Task: estimate the ML-r2SCAN result for chalcopyrite SnBeN2 (temperature: 300).
Answer: mean κ_lat at 300 K with no phonon–isotope scattering (r2SCAN phonon BTE) 30.8 W/mK

Q: What does ML-r2SCAN give for rhombohedral Sr7GeB6O18 in No. 148 (T/K = 300)?
A: The phonon thermal conductivity of the isotopically pure crystal is 1.47 W/mK.

Task: estimate the ML-r2SCAN result for monoclinic ZnPrRbSe3 in No. 4 (T/K = 300).
Answer: phonon thermal conductivity of the isotopically pure crystal 0.89 W/mK

Q: What does ML-r2SCAN+rVV10 give for tetragonal Ba4As2Te in No. 81 (T/K = 300)?
A: The phonon thermal conductivity of the isotopically pure crystal is 1.10 W/mK.

Q: What does ML-r2SCAN give for rhombohedral ScRbO2 in No. 166 (T/K = 300)?
A: The phonon thermal conductivity of the isotopically pure crystal is 8.4 W/mK.

Task: estimate the ML-r2SCAN+rVV10 result for monoclinic AmTeAsPbI5 in No. 3 (T/K = 300).
Answer: phonon thermal conductivity of the isotopically pure crystal 0.33 W/mK

Task: estimate the ML-r2SCAN+rVV10 result for orthorhombic ZrMnMgS4 in No. 74 (T/K = 300).
Answer: phonon thermal conductivity of the isotopically pure crystal 3.3 W/mK

Q: What does ML-r2SCAN+rVV10 give for triclinic Hg2Cd3Be9Mg6S20 in No. 1 (temperature: 300)?
A: The mean κ_lat at 300 K with no phonon–isotope scattering (r2SCAN phonon BTE) is 3.8 W/mK.

Task: estimate the ML-r2SCAN result for monoclinic Ge2SeS2 in No. 14 (temperature: 300).
Answer: mean κ_lat at 300 K with no phonon–isotope scattering (r2SCAN phonon BTE) 1.48 W/mK

Q: What does ML-r2SCAN+rVV10 give for rhombohedral Sc2Te3 in No. 148?
A: The mean κ_lat at 300 K with no phonon–isotope scattering (r2SCAN phonon BTE) is 3.5 W/mK.

Q: What does ML-r2SCAN+rVV10 give for trigonal Bi4Mg5Ba in No. 164 (temperature: 300)?
A: The mean κ_lat at 300 K with no phonon–isotope scattering (r2SCAN phonon BTE) is 1.16 W/mK.

Q: What does ML-r2SCAN+rVV10 give for triclinic C18H20N4 in No. 2 (T/K = 300)?
A: The phonon thermal conductivity of the isotopically pure crystal is 1.88 W/mK.